Estimates, from a fitted model

Columns: ML-estimated band-gap energy [eV]; ML-estimated dielectric constant; ML-estimated Debye temperature [kelvins]; ML-estimated formation enthalpy [eV/atom]
Mn₀.₀₃TePb₀.₉₇: 0.34 350 167 -0.36
Cu0.2Ga1.6S2.8: 2.56 9 310 -0.89
Ba2CSiCo2O8: 3.52 10 385 -2.44
Rb₃.₀₈Li₀.₉₂Si₃La₆O₁₇: 5.99 16 381 -3.33
Li₁.₉Cs₀.₁TeWO₆: 4.02 14 315 -1.99
RbEu₀.₂In₀.₈O₂: 2.91 13 298 -2.01
CuGa0.2Cr0.8O2: 2.99 10 455 -1.70
Nd3Sn0.5Ge0.5O7: 4.67 17 411 -3.28
Sr8Ba5Mn4O21: 1.88 17 367 -2.79
BaAg₂Ge₀.₃₂Sn₀.₆₈Se₄ [P3₁, No. 144]: 1.49 13 166 -0.82
NaNd0.8La0.2Ga4Se8: 2.42 12 215 -1.10
Ga₁₃Rb₉S₂₄: 3.42 8 216 -1.22
SnZr₀.₆₇Ti₀.₃₃Se₃ [Pnma, No. 62]: 0.82 42 199 -1.01
CsGa5Hg4Ge3Te15: 1.10 15 156 -0.34
TiS₁.₉₆O₀.₀₄: 0.77 100 328 -1.46
Zn0.1Ni0.9C2S2N2: 2.54 6.1 259 0.12